Learned estimates of DFT results for materials that may not exist (not first-principles results):

| formula | theory | remark | result |
|---|---|---|---|
| amorphous Ga11As19Sb31Te39 (at.%) | ML-r2SCAN+D3 | a learned potential made the glass | predicted band gap (tail states excluded) 1.03 eV |
| amorphous Si0.45Y0.37Ta0.18O1.07N0.55 | ML-r²SCAN | a learned potential made the glass | predicted E_g (with band tails) 2.97 eV |
| amorphous Ga9As17Se74 (at.%) | ML-r2SCAN+D3 | a learned potential made the glass | predicted band gap (tail states excluded) 1.44 eV |
| amorphous Si0.4Y0.37Ta0.18Ti0.05O1.25N0.44 | ML-HSE | a learned potential made the glass | predicted E_g (with band tails) 3.76 eV |
| amorphous Ge29Sb7Se64 | ML-r2SCAN+D3 | a learned potential made the glass | predicted band gap (tail states excluded) 1.67 eV |
| amorphous Si91Al6Ta3 oxide | ML-r²SCAN | a learned potential made the glass | predicted E_g (with band tails) 4.78 eV |
| amorphous Ga25Ge25Si7Se25S18 (at.%) | ML-HSE | a learned potential made the glass | predicted band gap (tail states excluded) 2.07 eV |
| amorphous SiO2–Al2O3–TiO2 (82.8 mol% SiO2, 7.5 mol% Al2O3, 9.7 mol% TiO2) | ML-HSE | a learned potential made the glass | predicted E_g (with band tails) 4.79 eV |
| amorphous Si10As50Sb12Se28 (at.%) | ML-r2SCAN+D3 | a learned potential made the glass | predicted band gap (tail states excluded) 1.43 eV |
| amorphous Ge21Si12Sb14Te53 (at.%) | ML-HSE | a learned potential made the glass | predicted band gap (tail states excluded) 1.37 eV |
| amorphous Ge6Sb31Te63 (at.%) | ML-r2SCAN+D3 | a learned potential made the glass | predicted band gap (tail states excluded) 0.94 eV |
| amorphous Ge18Si23Te37Se22 (at.%) | ML-HSE | a learned potential made the glass | predicted band gap (tail states excluded) 1.78 eV |
| amorphous Se60As30Si10 | ML-HSE | a learned potential made the glass | predicted band gap (tail states excluded) 2.42 eV |
| amorphous MgO–Sc2O3–Al2O3 (56.1 mol% MgO, 23.7 mol% Sc2O3, 20.1 mol% Al2O3) | ML-HSE | a learned potential made the glass | predicted E_g (with band tails) 4.98 eV |
| amorphous Ga16Sb22Te62 (at.%) | ML-r2SCAN+D3 | a learned potential made the glass | predicted band gap (tail states excluded) 1.07 eV |
| amorphous La2O3–SiO2–Al2O3–Sc2O3 (46.7 mol% La2O3, 33.3 mol% SiO2, 11.7 mol% Al2O3, 8.3 mol% Sc2O3) | ML-r²SCAN | a learned potential made the glass | predicted E_g (with band tails) 4.27 eV |